According to ML-HSE06 + SOC, Mg0.375Cd0.125Zn0.5O/ZnO on ZnO(0001) (remark: this method failed a lab check) has a barrier height for electrons going from Mg0.375Cd0.125Zn0.5O to ZnO of -0.19 eV.

According to ML-HSE06 + SOC, GaN/HgO on ZnO(0001) (remark: this method failed a lab check) has a barrier height for electrons going from GaN to HgO of -1.20 eV.

According to ML-HSE06 + SOC, InxGa1−xAs (x = 0.25)/HgxZn1−xSe (x = 0.375), pseudomorphic on InP(001) (remark: this method failed a lab check) has a barrier height for electrons going from In0.25Ga0.75As to Hg0.375Zn0.625Se of -0.14 eV.

At the ML-HSE06 + SOC level, Ge0.9375Sn0.0625/GaP on GaP0.875Sb0.125(001) (remark: this method failed a lab check) shows a barrier height for electrons going from Ge0.9375Sn0.0625 to GaP of 0.17 eV.

At the ML-HSE06 + SOC level, InxGa1−xAs (x = 0.5625)/InxAl1−xP (x = 0.1875), pseudomorphic on GaAs(001) (remark: this method failed a lab check) shows a barrier height for electrons going from In0.5625Ga0.4375As to In0.1875Al0.8125P of 0.30 eV.

According to ML-HSE06 + SOC, GaP1−xSbx (x = 0.0625)/AlP, pseudomorphic on GaAs(001) (remark: this method failed a lab check) has a barrier height for electrons going from GaP0.9375Sb0.0625 to AlP of -0.40 eV.

According to ML-HSE06 + SOC, AlAs1−xPx (x = 0.0625)/AlP, pseudomorphic on Si0.21875Ge0.78125(110) (remark: this method failed a lab check) has a barrier height for electrons going from AlAs0.9375P0.0625 to AlP of -0.25 eV.

At the ML-HSE06 + SOC level, CdS1−xSex (x = 0.3125)/AlAs1−xSbx (x = 0.625), pseudomorphic on InP(001) (remark: this method failed a lab check) shows a barrier height for electrons going from CdS0.6875Se0.3125 to AlAs0.375Sb0.625 of 1.05 eV.